Machine-learning estimates, not calculations

With surrogate r2SCAN+rVV10, we obtain for MgSiAs2(001) (I-42d) covered by SrTl(110) (Pm-3m) (remark: this method failed a lab check: work of separation) a work of separation (WoS) of 1.35 J/m2.